These calculated values have been blurred a little, so none is exact

compound, symmetry, case, method, remark, result
alpha-quartz GeO2, -, nearest-neighbor pair of a missing O atom and substitutional Si on the Ge sublattice, approximate HSE06, Si_Ge–v_O(+2) may not be converged, pair binding energy for a Fermi level at mid-gap -0.35 eV
AlN, P63mc, "vacancy-mediated Mg diffusion, wurtzite, on Al's site, paired with a vacancy of Al, charge -4", approximate r2SCAN, "The guest and the vacancy have formal charges of one sign, so they may repel, and be kept together only by the definition", migration enthalpy (within the (0 0 1) plane) 2.53 eV